Neural-network predictions for possibly hypothetical materials:

formula, space group, method, remark, result
La4Pd5Rh2, P2/m, "ML-r2SCAN, quasi-harmonic to first order", -, average linear CTE at 300 K (r2SCAN) 12.0 ppm/°C
Cs3CrCl7, P21/c, ML-r2SCAN+U+rVV10, -, hole effective mass 6.0 m_0
Ca2Ge(100) [Pnma]/InP(111)B [F-43m] stack, -, ML-r2SCAN+rVV10, this method failed a lab check, separation work 1.84 J/m²
CaO10PtSe3Sn6, P21/c, ML-r2SCAN, -, static k value 14.2
WMnO4, Cmmm, ML-PBEsol+U, -, high-frequency dielectric constant 6.48
BeMoN4WZn, P3m1, ML-r2SCAN, without LO-TO splitting, maximum zone-center phonon frequency (no LO-TO splitting) 831 cm⁻¹
"HfS2(0001) [P-3m1]/BeS(111)A [F-43m] stack, coincidence cell 2", -, ML-r2SCAN+rVV10, this method failed a lab check, separation work 0.42 J/m²
Ag2Li2Se4Ti, I-42m, ML-r2SCAN, -, average electron effective mass 2.66 m_0
Cd8SiGe7As4P12, Imm2, ML-r2SCAN, -, "lattice contribution to the thermal conductivity at 300 K (directional average, single isotope per element, r2SCAN + BTE) 7.8 W/m·K"
Ga2HfZn, Pnma, ML-r2SCAN, -, electron-phonon resistivity at 300 K 25.1 uOhm cm
amorphous 50.3ZrO2–38TiO2–11.7Al2O3 (mol%), -, ML-r2SCAN with HSE06's shift, a learned potential made the glass; this method failed a lab check, predicted Tauc-plot optical bandgap 4.33 eV
HfMg4Sb4, I-4, ML-HSE06, -, predicted energy gap 1.37 eV
Na3Ca2H4F3, Pm-3m, ML-r2SCAN, -, average electron effective mass 0.74 m_0
Al2NbTm2, P42/mnm, ML-r2SCAN, -, shear modulus 52 GPa
a-Bi11In5Se84, -, ML-r2SCAN+rVV10, a learned potential made the glass, energy of formation from the elements -0.05 eV per atom
Fe4Sn, Fmmm, ML-r2SCAN, -, enthalpy of formation 0.09 eV per atom